# Estimates from a network trained on simulations for real and hypothetical materials (not simulated directly)

With ML-DFT (r2SCAN), we obtain for Sc2Fe9CoSi3 (P63/mmc) an elastic constant (C33) of 271 GPa. Calculations on SrTbN4 (Immm) with ML-DFT (r2SCAN) yield a highest plasma frequency of 5.51 eV. With ML-r2SCAN+rVV10 shifted to the HSE06 gap, we obtain for Y3TeBr7 (P3m1) an efficiency of an ideal solar cell 0.5 μm thick by direct absorption of 0.5 %. Calculations on CuMnAsO6 (I4/mcm) with ML-r2SCAN+U yield a spin polarisation of current of 100 %. Calculations on La2Ir4SnP3 (P-4m2) with ML-DFT (r2SCAN) yield a wavelength (dip in reflectance) of 526 nm. Calculations on MgNbCo (Imma) with ML-DFT (r2SCAN) yield a density of 6.10 g/cm³. Calculations on Sc8PtTe4S3 (R-3m) with ML-r2SCAN+rVV10 yield a states at the Fermi level of 0.428 per eV per atom. Calculations on I4/mcm Ni2B(110) on Imma Zn2SnO4(011) [spinel (111)], fit 2 with ML-r2SCAN+rVV10 yield a shortest distance across of 1.83 Å. With ML-DFT (r2SCAN), we obtain for Zr6FePd2 (P-62m) a width of hyperbolic range of 0.000 eV. Calculations on TaZn6Ru (I4/mmm) with ML-DFT (r2SCAN) yield an interband ε2 (5 eV) of 11.1. With ML-DFT (r2SCAN), we obtain for Y2Au3Al4Ge (Cmcm) an elastic constant (C33) of 160 GPa. With ML-r2SCAN+rVV10 and HSE06, we obtain for EuB2Cl8 (P2/c) a total infrared intensity of 2640 km/mol.